Estimated by a model fitted to DFT

compound, space group, system, method, result
"Hf0.5Zr0.5O2 in hafnia's polar orthorhombic form, with Hf and Zr in alternate (001) planes", -, nearest-neighbor pair of Ga in place of one Hf atom and Be substituting for Zr, estimated HSE06, charge-conserving binding energy for Be_Zr(0) + Ga_Hf(-1) → Be_Zr–Ga_Hf(-1) 0.9 eV
wurtzite AlN, P63mc, 1NN complex of Sn on the Al sublattice with the Na interstitial, ML-HSE06, binding energy for Sn_Al(-1) + Na_i(+1) + e⁻ → Sn_Al–Na_i(-1) 1.21 eV
4H-SiC, -, substitutional Al on the C site immediately neighbouring one Co atom in an interstitial position, ML-predicted HSE06, "complex binding energy, Al_C(0) + Co_i(+1) → Al_C–Co_i(+1) 1.16 eV"
2H-WSe2, P63/mmc, nearest-neighbor pair of F on the Se site and a Cl atom occupying a Se site, ML-HSE06, binding energy when E_F lies at the valence band's top 0.02 eV
wurtzite GaN, -, Sn replacing a Ga atom paired with a Fe atom at an interstitial site, estimated HSE06, energy gain upon Sn_Ga(+1) + Fe_i(+1) → Sn_Ga–Fe_i(+2) -0.59 eV
HfO2, Pca21, first-neighbour pair formed by Si on the Hf sublattice and the Be interstitial, estimated HSE06, binding energy (positive if they attract) (between neutral defects) 1.7 eV
zinc-blende InP, -, Ge-on-In substitution adjacent to one N atom in an interstitial position, ML-predicted HSE06, Fermi-level-dependent binding energy at mid-gap 0.57 eV
InGaZnO4, P2/m, "1NN complex of the Sr-on-Zn substitution with the P_O substitutional defect, an ordered alloy", estimated HSE06, E_B (neutral) 0.07 eV
ZB GaAs, -, C on As's site next to Hf on Ga's site, estimated HSE06, binding energy with the Fermi level at the valence band's top 0.5 eV
rutile GeO2, P42/mnm, Li atom at an interstitial site beside a Ge vacancy, ML-predicted HSE06, fixed-charge binding energy for v_Ge(-3) + Li_i(+1) → v_Ge–Li_i(-2) 3.2 eV
bixbyite Y2O3, -, single Li interstitial directly beside Mg substituting for Y, ML-HSE06, fixed-charge binding energy for Mg_Y(0) + Li_i(+1) → Mg_Y–Li_i(+1) 0.46 eV
sphalerite-type CdTe, -, As on Te's site next to interstitial Be, estimated HSE06, equilibrium binding energy at mid-gap 1.13 eV